Surrogate-model predictions

ML-r2SCAN+rVV10 predicts that Sr-ended SrMoO3(001) covered by La(001) (remark: this method has passed no lab check, and failed one on pairs that react) has a work of separation W_sep of 1.31 J/m2.
ML-r2SCAN+rVV10 gives Pb(111) on Ni2B(101) (CuAl2 structure) (remark: this method has passed no lab check, and failed one on pairs that react) a work of separation W_sep of 2.4 J/m2.
ML-r2SCAN+rVV10 gives a hexagonal LaCu2(10-10)/rhombohedral Sb(0001) stack a work of separation W_sep of 1.66 J/m2.
ML-r2SCAN+rVV10 predicts that Nb-ended NbB2(0001) covered by Ca(111) (remark: this method has passed no lab check, and failed one on pairs that react) has a work of separation W_sep of 2.15 J/m2.
ML-r2SCAN+rVV10 predicts that a CsCl-type TbZn(110)/hexagonal MgB2(10-11) stack has a work of separation W_sep of 2.35 J/m2.
ML-r2SCAN+rVV10 gives an orthorhombic BaSiO3(001)/rhombohedral LiCoO2(10-14) stack a work of separation W_sep of 0.99 J/m2.
ML-r2SCAN+rVV10 gives a hexagonal MoC(11-20)/cubic HfC(100) stack a work of separation W_sep of 2.63 J/m2.
ML-r2SCAN+rVV10 predicts that a tetragonal V5Si3(101)/trigonal Sc2C(0001) stack has a work of separation W_sep of 3.04 J/m2.
ML-r2SCAN+rVV10 gives a CsCl-type LiTl(100)/hexagonal PdTe(10-11) stack a work of separation W_sep of 1.63 J/m2.
ML-r2SCAN+rVV10 gives a tetragonal Mo5Si3(110)/cubic ZrRh3(111) stack a work of separation W_sep of 4.7 J/m2.
ML-r2SCAN+rVV10 gives a tetragonal CuAu(110)/cubic Ca(111) stack a work of separation W_sep of 2.62 J/m2.
ML-r2SCAN+rVV10 gives a D03 Fe3Al(100)/monoclinic Pt3Si(11-1) stack a work of separation W_sep of 4.29 J/m2.
ML-r2SCAN+rVV10 gives an α-CdP2(110)/hexagonal K3P(10-10) stack a work of separation W_sep of 0.9 J/m2.
ML-r2SCAN+rVV10 gives an orthorhombic SrSi6N8(100)/tetragonal Ba2ZrO4(001) stack a work of separation W_sep of 1.23 J/m2.
ML-r2SCAN+rVV10 predicts that a tetragonal ZrAl3(101)/rhombohedral Sr2NI(10-14) stack (remark: this method failed a lab check: work of separation) has a work of separation W_sep of 1.34 J/m2.
ML-r2SCAN+rVV10 predicts that a fcc Pt(111)/tetragonal BaCu2O2(100) stack (remark: this method failed a lab check: work of separation) has a work of separation W_sep of 1.74 J/m2.